Q: What does ML-r²SCAN+rVV10 give for F-43m CdS(110) on Pnma MoO3(100) (remark: this method failed a lab check)?
A: The interface separation energy is 0.2 J m-2.

Q: What does ML-r²SCAN+rVV10 give for Nb₄AlC₃(0001) covered by PtSn(101̄1) (remark: this method failed a lab check)?
A: The interface separation energy is 3.7 J m-2.

Task: estimate the ML-r²SCAN+rVV10 result for Fd-3m LaMg2(110) on P41212 TeO2(101) (remark: this method failed a lab check).
Answer: interface separation energy 4.4 J m-2

Q: What does ML-r²SCAN+rVV10 give for LaZn(100) covered by CuInSe₂(110) (remark: this method failed a lab check)?
A: The interface separation energy is 2.2 J m-2.

Q: What does ML-r²SCAN+rVV10 give for I4/mmm NbGa3(001) on P41212 TeO2(101) (remark: this method failed a lab check)?
A: The interface separation energy is 1.5 J m-2.

Q: What does ML-r²SCAN+rVV10 give for CuGaS₂(110) covered by NdPt₂(110) (remark: this method failed a lab check)?
A: The interface separation energy is 1.9 J m-2.

Task: estimate the ML-r²SCAN+rVV10 result for BiOI(001) covered by OsSb₂(101) (remark: this method failed a lab check).
Answer: interface separation energy 0.4 J m-2

Q: What does ML-r²SCAN+rVV10 give for CdTe(100) covered by Xe(110) (remark: this method failed a lab check)?
A: The interface separation energy is 0.2 J m-2.

Task: estimate the ML-r²SCAN+rVV10 result for Ca₄Sb₂O(001) covered by SrBi₂Ta₂O₉(100), fit 2 (remark: this method failed a lab check).
Answer: interface separation energy 1.3 J m-2

Q: What does ML-r²SCAN+rVV10 give for Fm-3m BaSe(100) on Pnnm RuAs2(010) (remark: this method failed a lab check)?
A: The interface separation energy is 0.5 J m-2.

Task: estimate the ML-r²SCAN+rVV10 result for ZrRu(110) covered by MoN(101̄0) (remark: this method failed a lab check).
Answer: interface separation energy 4.2 J m-2

Task: estimate the ML-r²SCAN+rVV10 result for Pnma GeSe(001) on R-3m SmSI(0001) (remark: this method failed a lab check).
Answer: interface separation energy 0.2 J m-2

Task: estimate the ML-r²SCAN+rVV10 result for Nb(110) covered by LiTl(110) (remark: this method failed a lab check).
Answer: interface separation energy 2.2 J m-2

Task: estimate the ML-r²SCAN+rVV10 result for Fm-3m NaBr(110) on P42/mnm Ti2N(110) (remark: this method failed a lab check).
Answer: interface separation energy 1.2 J m-2

Q: What does ML-r²SCAN+rVV10 give for PtF₄(110) covered by Sr₃V₂O₈(0001) (remark: this method failed a lab check)?
A: The interface separation energy is 1.0 J m-2.

Q: What does ML-r²SCAN+rVV10 give for BaCO₃(100) covered by ZnO(101̄0) (remark: this method failed a lab check)?
A: The interface separation energy is 0.9 J m-2.

Q: What does ML-r²SCAN+rVV10 give for CoAl(110) covered by TlBr(110) (remark: this method failed a lab check)?
A: The interface separation energy is 1.0 J m-2.

Q: What does ML-r²SCAN+rVV10 give for ZnO₂H₂(001) covered by HfC(100) (remark: this method failed a lab check)?
A: The interface separation energy is 1.4 J m-2.

Q: What does ML-r²SCAN+rVV10 give for VB₂(101̄1) covered by TiW(100) [bcc (100)] (remark: this method failed a lab check)?
A: The interface separation energy is 4.4 J m-2.

Q: What does ML-r²SCAN+rVV10 give for ZrB₂(0001) covered by Hf₂S(101̄0), fit 3 (remark: this method failed a lab check)?
A: The interface separation energy is 4.0 J m-2.

Task: estimate the ML-r²SCAN+rVV10 result for ZrCl₂(0001) covered by LaPb₃(100) (remark: this method failed a lab check).
Answer: interface separation energy 0.4 J m-2

Q: What does ML-r²SCAN+rVV10 give for NaBr(100) covered by Cs₂Se₃(010) (remark: this method failed a lab check)?
A: The interface separation energy is 0.3 J m-2.

Task: estimate the ML-r²SCAN+rVV10 result for Ni(111) covered by YSe(100) (remark: this method failed a lab check).
Answer: interface separation energy 2.2 J m-2

Q: What does ML-r²SCAN+rVV10 give for CdGeAs₂(110) covered by PaIr₃(100) (remark: this method failed a lab check)?
A: The interface separation energy is 3.4 J m-2.